Estimates for ideal, clean interfaces

Task: estimate the ML-predicted r2SCAN+rVV10 result for the Ag(111)–B-type pentoxide-structured Nb₂O₅(100) interface (remark: this method failed a lab check: a work of adhesion's change between two substrates).
Answer: ideal work of separation 0.75 J m-2

Task: estimate the ML-predicted r2SCAN+rVV10 result for Pnma BaCu2Se2(001) on Fm-3m MnS(100).
Answer: ideal work of separation 0.83 J m-2

Q: What does ML-predicted r2SCAN+rVV10 give for the tetragonal FePd(001)/monoclinic HfSe₃(001) interface (remark: this method failed a lab check: work of separation)?
A: The ideal work of separation is 1.89 J m-2.

Q: What does ML-predicted r2SCAN+rVV10 give for the monoclinic ZrTe₃(001)/hexagonal Ti₃Se₄(101̄0) interface?
A: The ideal work of separation is 0.96 J m-2.